# Properties predicted by machine learning for known or invented materials (not first-principles results)

Task: estimate the ML-DFT-r2SCAN result for Pd5LaSb2 (space group I4/mcm).
Answer: longitudinal sound speed 3.94 km/s

Task: estimate the ML-DFT-r2SCAN result for SrCa5La2TiAl2 (space group C2/c).
Answer: sunlight absorbed by an opaque piece 40.2 %